Estimated by a model fitted to DFT

* Pnma NdScO₃(001) on a P2₁/c Pb₂O₃(100) substrate: ML-predicted r2SCAN+rVV10 separation work 1.21 J/m2